crystal	symmetry	method	result
AlInZn2S5	P3m1, no. 156	ML-DFT (r2SCAN)	hole mass 1.2 m_e
Ni2TeWO8	P21/c	ML-r2SCAN+U	hole mass 7 m_e
YTaNb2O6	C2221	ML-DFT (r2SCAN)	hole mass 0.9 m_e
C6H10Pt4I4N8S2	P-1, no. 2	ML-r2SCAN+rVV10	hole mass 2.3 m_e
Zn3(As2S7)2	P-1	ML-DFT (r2SCAN)	hole mass 2.4 m_e
Ag3SiF7	Cm, no. 8	ML-DFT (r2SCAN)	hole mass 9 m_e
Sr2MgIrO6	Fm-3m	ML-DFT (r2SCAN)	hole mass 1.8 m_e
ZrGe2O6	Pbcn, no. 60	ML-DFT (r2SCAN)	hole mass 3 m_e
Cu2MgV2O8	C2/m	ML-r2SCAN+U	hole mass 6 m_e
USrBa2O6	P21/c, no. 14	ML-r2SCAN+rVV10	hole mass 3 m_e
ordered PbBr1.5Cl0.5	C2/m, no. 12	ML-r2SCAN+rVV10	hole mass 1.8 m_e
TcTlTe2As2O12	P-1, no. 2	ML-DFT (r2SCAN)	hole mass 7 m_e
C8H20BAgO4	P21212, no. 18	ML-r2SCAN+rVV10	hole mass 9 m_e
TaScMg2O6	R3, no. 146	ML-r2SCAN+U	hole mass 4 m_e
Tm2Si2O7	C2/m	ML-DFT (r2SCAN)	hole mass 3.2 m_e
Ca2CoSe3O9	P-1, no. 2	ML-r2SCAN+U	hole mass 18 m_e
HgFr3F6	P-4m2, no. 115	ML-DFT (r2SCAN)	hole mass 5 m_e
Ti2Ta3ZrLu3O18	P213, no. 198	ML-DFT (r2SCAN)	hole mass 9 m_e
Ca4Mg6Al5Ag5Se20	P-1	ML-r2SCAN+rVV10	hole mass 1.8 m_e
LaAl3C3	Pnma	ML-DFT (r2SCAN)	hole mass 0.6 m_e
Se2FeSnO6	P1, no. 1	ML-r2SCAN+U	hole mass 21 m_e
BiCa2K4Sb	P-6m2, no. 187	ML-r2SCAN+rVV10	hole mass 3.2 m_e
HgYRbO3	P21/m, no. 11	ML-DFT (r2SCAN)	hole mass 4 m_e
thorium dioxide (ThO2)	I4/m, no. 87	ML-DFT (r2SCAN)	hole mass 1.9 m_e
NiGeO3	P21/c, no. 14	ML-DFT (r2SCAN)	hole mass 8 m_e
Ba7Br2F12	P-6, no. 174	ML-DFT (r2SCAN)	hole mass 7 m_e
DyO4N	P-1, no. 2	ML-DFT (r2SCAN)	hole mass 4 m_e
Hg2U2Mg2Se5S5	P21/c, no. 14	ML-DFT (r2SCAN)	hole mass 2.3 m_e
Ga2PtCoO6	P-31m, no. 162	ML-r2SCAN+U	hole mass 5 m_e
SnRbCsSe3	Pmn21, no. 31	ML-r2SCAN+rVV10	hole mass 2.2 m_e
HoBi7Te8Se4	P-1	ML-r2SCAN+rVV10	hole mass 0.4 m_e
Mg2Si2AsP3	C2, no. 5	ML-HSE06 with spin-orbit coupling where it matters, averaged at 300 K, over all directions	mean hole mass in HSE06 0.5 mₑ